Rough figures, taken from calculations and perturbed at random.

Question: For interstitial C next to interstitial H in 4H-SiC (P63mc), what is the (+/0) level relative to the valence band maximum in approximate r²SCAN? Answer: 0.46 eV.
Estimated (+/0) level relative to the valence band maximum for a H interstitial neighboring a Cl atom occupying a C lattice site (H_i–Cl_C) in 4H-SiC (approximate HSE): about 2.6 eV.
If you need the (2+/+) level relative to the valence band maximum for a La atom occupying an Al lattice site neighboring a Ge atom occupying an Al lattice site (LaAl–GeAl) in α-Al2O3 (#167), approximate HSE gives about 0.8 eV.
In approximate r²SCAN, the (2-/4-) level relative to the valence band maximum associated with an O monovacancy neighboring an O monovacancy (VO–VO) in monoclinic HfZrO4 (#7, ordered mixed crystal) is about 4.33 eV.
For the (2+/0) level relative to the valence band maximum of a Ga atom occupying a Mg lattice site neighboring a F atom occupying an O lattice site (GaMg–FO) in cubic MgO (#225), approximate PBE0 yields about 5.2 eV.
In approximate r²SCAN, the (+/0) level relative to the valence band maximum associated with N on Ge's site next to Si on Ge's site in diamond-cubic Ge (Fd-3m) is -0.5 eV.
The predicted (5-/6-) level relative to the valence band maximum for W on Hf's site next to interstitial O in HfZrO4 (Pc, an ordered alloy) (remark: W_Hf–O_i(-5) may not be converged; some electrons of W_Hf–O_i(-5) may be the host's own; W_Hf–O_i(-6) may not be converged; some electrons of W_Hf–O_i(-6) may be the host's own), using approximate PBE0, is about 5.54 eV.
Evaluating the (2+/2-) level relative to the valence band maximum for Al on Hf's site next to N on O's site in monoclinic HfO2 (P21/c) with approximate r²SCAN gives 1.6 eV.
At the approximate PBE0 level, the (0/-) level relative to the valence band maximum for an Y atom occupying a Ca lattice site neighboring a La atom occupying a Ca lattice site (YCa–LaCa) in fluorite CaF2 (remark: the host may rearrange around La_Ca–Y_Ca(0); the host may rearrange around La_Ca–Y_Ca(-1)) is about 8.88 eV.
For a Na atom occupying a Mg lattice site neighboring a N atom occupying an O lattice site (NaMg–NO) in cubic MgO (#225), approximate PBE0 gives the (-/2-) level relative to the valence band maximum as about 3.70 eV.
For an O-on-N antisite neighboring a N-on-O antisite (ON–NO) in sinoite (Si2N2O), approximate r²SCAN gives the (+/0) level relative to the valence band maximum as 0.50 eV.
Approximate HSE | a S atom occupying a C lattice site neighboring a P atom occupying a C lattice site (SC–PC) in 4H-SiC | (3+/2+) level relative to the valence band maximum | 1.96 eV
According to approximate HSE, the (-/2-) level relative to the valence band maximum for N on O's site next to N on O's site in InGaZnO4 (P2/m, an ordered alloy) equals 2.36 eV.
For a H interstitial neighboring a N atom occupying an O lattice site (H_i–N_O) in cubic MgO (#225), the approximate PBE0 (0/2-) level relative to the valence band maximum is 7.00 eV.
Turning to an Y atom occupying a Ge lattice site (YGe) in α-quartz GeO2 (#152) (remark: Y_Ge can rearrange into a lower defect), the approximate HSE (0/-) level relative to the valence band maximum amounts to about 1.41 eV.
